Machine-learning estimates, not calculations

ML-predicted r2SCAN+rVV10 predicts that TiN(100) grown on SrSn2As2(0001) has a work of separation W_sep of 0.6 J/m^2.

ML-predicted r2SCAN+rVV10 predicts that WB2(0001) grown on Hf3Te2(001) has a work of separation W_sep of 1.9 J/m^2.

ML-predicted r2SCAN+rVV10 gives TaSb2(20-1) grown on CaS(100) (remark: this method failed a lab check: work of separation) a work of separation W_sep of 0.4 J/m^2.

ML-predicted r2SCAN+rVV10 predicts that cubic HfO2(111) grown on BaS(100) has a work of separation W_sep of 0.6 J/m^2.

ML-predicted r2SCAN+rVV10 predicts that P6/mmm LaGa2(10-12) on P63/mmc Mg(10-10) has a work of separation W_sep of 1.5 J/m^2.

ML-predicted r2SCAN+rVV10 gives NbP(001) grown on PtGe2(010) a work of separation W_sep of 3.3 J/m^2.

ML-predicted r2SCAN+rVV10 predicts that TiRu(111) grown on CaZnF4(112) (remark: this method failed a lab check: work of separation) has a work of separation W_sep of 1.8 J/m^2.

ML-predicted r2SCAN+rVV10 predicts that HoRh(111) grown on VP(10-10) has a work of separation W_sep of 3.2 J/m^2.

ML-predicted r2SCAN+rVV10 gives Sc2C(01-11) grown on ZrTe(11-20) a work of separation W_sep of 1.6 J/m^2.

ML-predicted r2SCAN+rVV10 predicts that Fm-3m HfC(100) on I41md TaP(101) has a work of separation W_sep of 2.3 J/m^2.

ML-predicted r2SCAN+rVV10 gives P63/mmc Cd(10-10) on C2/m Ni3Sn4(001) a work of separation W_sep of 1.5 J/m^2.

ML-predicted r2SCAN+rVV10 predicts that Bi2O2Te(103) grown on Te(10-10) has a work of separation W_sep of 0.4 J/m^2.

ML-predicted r2SCAN+rVV10 gives La2BiO2(103) grown on V3B4(001) a work of separation W_sep of 2.1 J/m^2.

ML-predicted r2SCAN+rVV10 predicts that Ru5Si3(100) grown on Gd2BiO2(001) has a work of separation W_sep of 3.2 J/m^2.

ML-predicted r2SCAN+rVV10 predicts that ZnTiO3(10-14) grown on SiO2(001) [I-42d] has a work of separation W_sep of 2.3 J/m^2.

ML-predicted r2SCAN+rVV10 gives Fm-3m Co2MnAl(110) on R-3m PdCoO2(01-12) a work of separation W_sep of 3 J/m^2.

ML-predicted r2SCAN+rVV10 predicts that PrOCl(001) grown on InP(110) has a work of separation W_sep of 0.4 J/m^2.

ML-predicted r2SCAN+rVV10 gives a film of Zn(0001) on Ta2O5(111) (remark: this method failed a lab check: a work of adhesion's change between two substrates) a work of separation W_sep of 0.4 J/m^2.

ML-predicted r2SCAN+rVV10 predicts that Cs(110) grown on Pd3B(001) has a work of separation W_sep of 1.2 J/m^2.

ML-predicted r2SCAN+rVV10 predicts that a film of Ta(110) on Ta-ended TaB2(0001) (remark: this method has passed no lab check, and failed one on pairs that react) has a work of separation W_sep of 5.8 J/m^2.

ML-predicted r2SCAN+rVV10 gives Fm-3m Au(100) on F-43m TiPtSn(110) (remark: this method failed a lab check: work of separation) a work of separation W_sep of 2.8 J/m^2.

ML-predicted r2SCAN+rVV10 predicts that P4/mmm CoPt(001) on Pnma PdGe(011) has a work of separation W_sep of 3 J/m^2.

ML-predicted r2SCAN+rVV10 predicts that Cmcm CaTi2O4(010) on Pm-3m Po(100) has a work of separation W_sep of 1.4 J/m^2.

ML-predicted r2SCAN+rVV10 predicts that Fe(111) grown on IrGe(011) has a work of separation W_sep of 3.4 J/m^2.

ML-predicted r2SCAN+rVV10 predicts that YNi2(111) grown on Zr2Ni(110) has a work of separation W_sep of 4.2 J/m^2.

ML-predicted r2SCAN+rVV10 gives SrZnO2(001) grown on BaO(100) a work of separation W_sep of 1 J/m^2.

ML-predicted r2SCAN+rVV10 predicts that Au(100) grown on YNiSb(100) (remark: this method failed a lab check: work of separation) has a work of separation W_sep of 2.4 J/m^2.

ML-predicted r2SCAN+rVV10 gives Nb4AlC3(0001) grown on In(101) a work of separation W_sep of 3.2 J/m^2.

ML-predicted r2SCAN+rVV10 gives CuAl(11-2) grown on BaHCl(101) (remark: this method failed a lab check: work of separation) a work of separation W_sep of 0.7 J/m^2.

ML-predicted r2SCAN+rVV10 gives Ar(100) grown on Sr4As2O(001) a work of separation W_sep of 0.1 J/m^2.

ML-predicted r2SCAN+rVV10 gives I4/mcm Ta2B(101) on P63/mmc NiAs(10-11) a work of separation W_sep of 4.2 J/m^2.

ML-predicted r2SCAN+rVV10 gives Ca(100) grown on CuAl(001) a work of separation W_sep of 2.3 J/m^2.